# A fitted model's guesses for known or invented materials

With ML-r2SCAN+rVV10, without spin-orbit coupling, over all directions, we obtain for ZrSnSi2Se6 (P-31c, No. 163) a CBM effective mass of 1.78 m_e.

With ML-r2SCAN, we obtain for CsHoTe2 (R-3m) a CBM effective mass of 0.45 m_e.

With ML-r2SCAN, we obtain for AgPdAlO4 (Imma) a CBM effective mass of 0.75 m_e.

Calculations on La2OBr3 (P-1, No. 2) with ML-r2SCAN+rVV10 yield a CBM effective mass of 4.2 m_e.

With ML-r2SCAN+rVV10, we obtain for Ba9Si3Hg6Mo2O15 (P21, No. 4) a CBM effective mass of 0.86 m_e.

With ML-r2SCAN, we obtain for Ga8BiAs7 (F-43m) a CBM effective mass of 0.050 m_e.

Calculations on C2H4MgBr2N4 (Ama2, No. 40) with ML-r2SCAN+rVV10 yield a CBM effective mass of 2.76 m_e.

Calculations on AlGa3Co3Ge3P7 (P212121, No. 19) with ML-r2SCAN yield a CBM effective mass of 0.97 m_e.

Calculations on ordered Ba0.5Sr0.5F2 (Cmc21, No. 36) with ML-r2SCAN yield a CBM effective mass of 0.57 m_e.

Calculations on Sc2SbS5 (Imm2, No. 44) with ML-r2SCAN+rVV10 yield a CBM effective mass of 0.95 m_e.

With ML-r2SCAN, we obtain for YSi17C6O9 (C2/m, No. 12) a CBM effective mass of 0.86 m_e.

With ML-r2SCAN+rVV10, we obtain for C11H12N2O (P21) a CBM effective mass of 5.3 m_e.

With ML-r2SCAN, we obtain for α-cobalt dicyanamide a CBM effective mass of 4.3 m_e.

Calculations on KNaThS3 (C2/m, No. 12) with ML-r2SCAN+rVV10 yield a CBM effective mass of 0.92 m_e.

Calculations on AlPdO3 (P1, No. 1) with ML-r2SCAN+U yield a CBM effective mass of 1.82 m_e.

With ML-r2SCAN+rVV10, we obtain for Ca3Tl6Hg9As2S12 (C2/m, No. 12) a CBM effective mass of 0.39 m_e.

Calculations on Ag4CdP12 (Pbcn, No. 60) with ML-r2SCAN yield a CBM effective mass of 0.53 m_e.

Calculations on ordered Mg0.5Cd0.5As2 (Pc, No. 7) with ML-r2SCAN yield a CBM effective mass of 0.36 m_e.

Calculations on Ag2MnF8 (C2/m, No. 12) with ML-r2SCAN+U yield a CBM effective mass of 2.06 m_e.

Calculations on Ga3Te3Ir3W2Se10 (P3m1) with ML-r2SCAN+rVV10 yield a CBM effective mass of 0.49 m_e.

Calculations on V8Fe13Bi3O44 (F-43m, No. 216) with ML-r2SCAN+U yield a CBM effective mass of 10.9 m_e.

With ML-r2SCAN, we obtain for Na2ErWO4(PO4) (Ibca, No. 73) a CBM effective mass of 3.8 m_e.

With ML-r2SCAN+U, we obtain for TiW2O7 (Pc, No. 7) a CBM effective mass of 1.11 m_e.

With ML-r2SCAN, we obtain for Bi3Zn2Nb3O14 (P-43n, No. 218) a CBM effective mass of 1.54 m_e.

With ML-r2SCAN+rVV10, we obtain for ordered HgTe0.5Se2.5 (P21212, No. 18) a CBM effective mass of 0.30 m_e.

Calculations on CsGe3As3 (Pnma, No. 62) with ML-r2SCAN+rVV10 yield a CBM effective mass of 0.38 m_e.

With ML-r2SCAN+rVV10, we obtain for Rb2Ag2PaSe4 (C2/m, No. 12) a CBM effective mass of 5.2 m_e.

Calculations on C22H20F4I2N4O2 (P-1, No. 2) with ML-r2SCAN+rVV10 yield a CBM effective mass of 6.4 m_e.

Calculations on ScSbO4 (C2/c, No. 15) with ML-r2SCAN+U yield a CBM effective mass of 0.51 m_e.

Calculations on Ge13H8CuF3N2Se (C2/m, No. 12) with ML-r2SCAN+rVV10 yield a CBM effective mass of 0.55 m_e.

With ML-r2SCAN+U+rVV10, we obtain for Mg3MnO4 (P-1, No. 2) a CBM effective mass of 0.36 m_e.

With ML-r2SCAN+rVV10, we obtain for Sr2LaGaS5 (Cmc21, No. 36) a CBM effective mass of 0.43 m_e.